Surrogate-model predictions

SiC, substitutional Co on the C sublattice diffusing with a C vacancy [-1], 4H by ML-HSE06 => long-range migration barrier 4.15 eV